formula, space group, method, effective hole mass [m_0]
Ba3PAs, P21/c, ML-r²SCAN+rVV10, 1.76
K4Na2SbP, P-6m2, ML-r²SCAN+rVV10, 2.55
Si12H10N4O3, P-1, ML-r²SCAN+rVV10, 2.24
Ag3Sb3O6(AsO4)2, P21/c, ML-DFT-r2SCAN, 11.1
GaNbAlO6, P1, ML-r²SCAN+U, 5.3
CaGaAsO, P6_3mc, ML-DFT-r2SCAN, 0.47
ZnBe2S3, Cc, ML-DFT-r2SCAN, 0.76
FrGeF5, Imma, ML-DFT-r2SCAN, 10.4